GaIr4Pt (I422) | ML-r2SCAN (remark: probably metallic, and in good metals electrons carry most of the heat) | κ_min: 0.9 W/(m·K)
CsKS3SeSn2 (P-1) | ML-r²SCAN+rVV10 | predicted minimum vertical gap between the valence and conduction bands: 2.1 eV